Estimates for ideal, clean interfaces

* P63/mmc Zr(10-11) on I4/m Ga2Te5(121): ML-estimated r2SCAN+rVV10 (remark: this method failed a lab check: work of separation) work per unit area to separate the interface into two free surfaces 2.94 J/m²
* hcp Lu(0001) covered by β-W(111): ML-estimated r2SCAN+rVV10 work per unit area to separate the interface into two free surfaces 4.61 J/m²
* tetragonal InBi(001) covered by cubic Mo3Ge(100): ML-estimated r2SCAN+rVV10 work per unit area to separate the interface into two free surfaces 2.11 J/m²
* Fd-3m ZnGa2O4(110) on F-43m NbFeSb(110): ML-estimated r2SCAN+rVV10 work per unit area to separate the interface into two free surfaces 2.28 J/m²
* P-4m2 InGaSb2(001) [zincblende (100)] on Amm2 BaTiO3(100): ML-estimated r2SCAN+rVV10 work per unit area to separate the interface into two free surfaces 0.73 J/m²
* tetragonal Na2HgO2(001) covered by L12 ThRh3(100): ML-estimated r2SCAN+rVV10 (remark: this method failed a lab check: work of separation) work per unit area to separate the interface into two free surfaces 0.99 J/m²
* tetragonal TaO2(110) covered by B2 HoMg(100): ML-estimated r2SCAN+rVV10 work per unit area to separate the interface into two free surfaces 3.13 J/m²
* orthorhombic antiperovskite Sr3SiO(100) covered by cubic YPt3(110): ML-estimated r2SCAN+rVV10 (remark: this method failed a lab check: work of separation) work per unit area to separate the interface into two free surfaces 2.7 J/m²
* Fm-3m NbN(100) on Im-3m Mo(110): ML-estimated r2SCAN+rVV10 work per unit area to separate the interface into two free surfaces 3.7 J/m²
* F-43m ZnS(100) on P-43m Cu3VSe4(100): ML-estimated r2SCAN+rVV10 work per unit area to separate the interface into two free surfaces 1 J/m²
* Im-3m W(110) on I4/mcm Hf2Ge(101): ML-estimated r2SCAN+rVV10 work per unit area to separate the interface into two free surfaces 4.14 J/m²
* Ca(111)/NaTaO3(001) interface: ML-estimated r2SCAN+rVV10 (remark: this method failed a lab check: a work of adhesion's change between two substrates) reversible work per unit area to separate the interface into two free surfaces 1.61 J/m²